Estimates, from a fitted model

# ML-estimated melting point [K]; ML-estimated volume per atom [Å³]; ML-estimated Debye temperature [K]
Fe0.9412Ni0.0818Sb 1260 17.57 322
LiReS4 926 20.3 228
MnDyGaTe4 1213 30.4 179
Rb2SeI6 686 41.1 109
Rb3LaF6 1217 21.9 221
Cs3GdCl6 1044 37.8 148
Y3SbTe2MoO10 1434 16.13 319
CdBr3 655 29.9 136
BrO2 354 16.92 200
CsTl0.8722In0.0178Cl3 (I4/m, no. 87) 701 33.1 132
Bi3ReO8 1169 14.57 249
CdICl 773 30.4 142
Cs3GdNa6 432 56.0 92.5
In0.72Sr1.28VO4.08 2013 12.57 463
Zn0.2Rh2.8O4 1653 10.72 430
Cs3SnRuBr6Cl3 708 33.2 123
SrAs2 1307 25.9 243
Os2Sb (P4/nmm, no. 129) 2056 17.10 284
K3SmBr6 938 36.6 142
Ca9Ti2Zn2As10 1633 23.6 306
H2Se (dihydrogen selenide) 298 17.22 166
BeHg3S4 1170 21.7 207
Cs6K2Pb3Br2Cl18 696 33.3 128
SrBrCl 1027 28.6 213
Ti(BrO3)4 560 14.71 273
Pr2TlBr5 1006 31.0 153
Ni0.744Pd0.186S 1220 14.74 339
Y0.2Tm25.8Cr8In9 1455 25.3 226
O4C (R-3m, no. 166) 217 13.56 242
K2Pt (P63/mmc) 930 31.3 165
CoI3 564 33.9 122
K3LaBr6 895 36.8 146